ML estimates for known or invented materials (not simulated directly).

Task: estimate the ML-r2SCAN meta-GGA result for Sc$_2$Ni$_2$Ag (space group P4/mbm, No. 127).
Answer: hyperbolic bandwidth 0.000 eV

Q: What does ML-r2SCAN+rVV10 with HSE06 band edges give for an interstitial H atom in ZnBeTe$_2$ (space group Pmn2$_1$, No. 31) (in the growth limit that most favours this defect) (remark: further charges may be stable)?
A: The formation energy in the -1 charge state with the Fermi level at the valence band maximum is 2.56 eV.

Q: What does ML-r2SCAN+rVV10 give for Rb$_3$Cs$_3$CaI$_8$ (space group R-3m, No. 166)?
A: The T$_D$ derived from the average phonon frequency is 131 K.

Task: estimate the ML-r2SCAN+rVV10 result for tetragonal K$_2$PdCl$_4$ (100) on top of cubic Ag$_3$PO$_4$ (110).
Answer: interface dipole -1.89 eV

Task: estimate the ML-r2SCAN meta-GGA result for Ca$_6$TiO$_8$ (space group Fm-3m, No. 225).
Answer: r2SCAN band gap without spin-orbit coupling 3.90 eV

Q: What does ML-r2SCAN meta-GGA give for LaInAu$_2$ (space group P4/mmm, No. 123)?
A: The hyperbolic bandwidth is 0.000 eV.

Q: What does ML-r2SCAN+rVV10 give for K$_2$ReO$_3$F$_3$ (space group Pc, No. 7)?
A: The longitudinal speed of sound is 3.34 km/s.

Task: estimate the ML-r2SCAN meta-GGA result for Al20ZnGa4Co3 (space group Fdd2).
Answer: stiffness coefficient c$_{66}$ 53.3 GPa